Within ML-r²SCAN+rVV10, monoclinic Ba₃CuZn₃ in C2/m is found to have a shear modulus of 7.7 GPa.
Within ML-r2SCAN meta-GGA, rhombohedral Ni₃Ga₂S₂ in R3̄m is found to have a shear modulus of 42.4 GPa.
Rb3Ba4Cd2As2P3 in P-1 was studied in ML-r2SCAN meta-GGA, where its shear modulus equals 14.5 GPa.
Within ML-r2SCAN meta-GGA, trigonal Ge₂TaO₆ in P3̄1m is found to have a shear modulus of 137 GPa.
Within ML-DFT (PBEsol), orthorhombic ZrSi₄N₅ in Cmcm is found to have a shear modulus of 97 GPa.
orthorhombic ZrPdSi₂ in Cmcm was studied in ML-r2SCAN meta-GGA, where its shear modulus equals 64 GPa.
Within ML-r2SCAN meta-GGA, rhombohedral NaCa₃La(PO₄)₃F in R3̄ is found to have a shear modulus of 45.2 GPa.
Within ML-r²SCAN+rVV10, trigonal NaRhS₂ in P3̄m1 is found to have a shear modulus of 42.3 GPa.
tetragonal PdZnAl in I4mm was studied in ML-r2SCAN meta-GGA, where its shear modulus equals 47.1 GPa.
Within ML-r2SCAN meta-GGA, hexagonal Nb₄CuGaC₂ in P6̄m2 is found to have a shear modulus of 92 GPa.
trigonal BaSr₂Ca₄ in P3m1 was studied in ML-r2SCAN meta-GGA, where its shear modulus equals 7.0 GPa.
monoclinic Ca₄AsBr₅ in Pm was studied in ML-r²SCAN+rVV10, where its shear modulus equals 14.9 GPa.
tetragonal RaAg₂GeSe₄ in I4̄2m was studied in ML-r2SCAN meta-GGA, where its shear modulus equals 15.8 GPa.
Within ML-r2SCAN meta-GGA, monoclinic CaMg₅O₆ in C2/m is found to have a shear modulus of 115 GPa.
Within ML-r2SCAN meta-GGA, Ir3Sn2Si in P-62m is found to have a shear modulus of 82 GPa.
Within ML-r²SCAN+rVV10, rhombohedral Sr₆CaInSn₃H₅ in R3m is found to have a shear modulus of 24.6 GPa.